Estimated by a model fitted to DFT

polar orthorhombic HfO2, complex of Be at a site normally held by Hf and one Be atom in place of a host Hf atom at nearest-neighbour separation / ML-estimated HSE06 (remark: shallow levels aren't counted) / transition level above valence band (0/-2): 1.79 eV